Estimates, from a fitted model

For each compound: ML-estimated band gap energy [eV]; ML-estimated formation enthalpy [eV per atom]; ML-estimated mean atomic volume [Å³/atom]
LiGd(SeO3)2 (Pnma) = 5.2 -1.99 13.81
Sm$_2$C$_{0.97}$O$_{0.03}$Cl$_2$ = 0.46 -1.77 23.3
TeWO = 0.62 -0.99 18.42
Fe$_{0.98}$Co$_{0.02}$CuO$_2$ = 1.3 -1.33 11.35
Sr$_2$Ni$_{0.1}$Zn$_{0.9}$TeO$_6$ = 4.1 -2.34 12.52
AsO$_2$H = 4.8 -1.17 12.73
Mg$_2$(SO$_3$)F$_2$ = 7.6 -2.74 11.79
FeP$_{3.92}$As$_{0.08}$ = 0.26 -0.39 14.35
Al2Se0.5S2.5 = 3.8 -1.34 21.5
VSb(SeO$_4$)$_2$ (P2$_1$/c) = 2.6 -1.42 13.50
CeP$_3$Hg$_3$ = 0.48 -0.44 23.0
RbB$_5$PbO$_9$ = 3.1 -2.44 12.47
Hf$_{0.92}$Te$_{0.08}$O$_2$ = 4.9 -3.65 11.74
Nd10S14O = 2.7 -2.49 22.9
Bi$_{0.9}$Na$_{0.1}$FeO$_3$ = 2.1 -1.52 12.84
Cd$_4$CuTe$_2$O$_9$ = 2.6 -1.25 14.14
CoSbBO4 = 3.0 -1.85 12.03
La$_2$Sb$_3$Se$_3$Br$_9$ = 2.3 -1.24 31.0
KAlNiTe$_2$S = 0.9 -0.81 27.2
Ag$_2$CdSnS$_4$ = 1.8 -0.43 24.2
SrAlRhSe$_4$ = 1.5 -1.18 24.8
Cs$_2$LiBiCl$_{2.55}$I$_{3.45}$ = 2.3 -1.40 38.0
K$_{0.98}$Ag$_{0.02}$AsSe$_2$ = 1.8 -0.65 30.1
Ba$_6$SeTeRuO$_8$ = 1.1 -2.53 20.6